Estimates for ideal, clean interfaces

ML-r2SCAN+rVV10 run on RuAl (111) with a ScPt (111) overlayer finished: work of separation W_sep = 4.3 J/m2
ML-r2SCAN+rVV10 run on ScF3 (110) with a NaInSe2 (11-20) overlayer finished: work of separation W_sep = 0.9 J/m2
ML-r2SCAN+rVV10 run on Fm-3m ThN(100) on F-43m ThNiSn(110) (remark: this method failed a lab check: work of separation) finished: work of separation W_sep = 1.8 J/m2
ML-r2SCAN+rVV10 run on P63/m Ti3Se4(10-10) on Pa-3 MgTe2(110) (remark: this method failed a lab check: work of separation) finished: work of separation W_sep = 1.2 J/m2
ML-r2SCAN+rVV10 run on YF3 (010) with a CrO2 (110) overlayer (remark: this method failed a lab check: work of separation) finished: work of separation W_sep = 0.5 J/m2
ML-r2SCAN+rVV10 run on Nb (110) with a Mo3Si (110) overlayer finished: work of separation W_sep = 4.7 J/m2
ML-r2SCAN+rVV10 run on Zr (10-10) with a PtSb (10-11) overlayer finished: work of separation W_sep = 3.8 J/m2
ML-r2SCAN+rVV10 run on RhF3 (10-14) with a Ta (110) overlayer (remark: this method failed a lab check: work of separation) finished: work of separation W_sep = 5.2 J/m2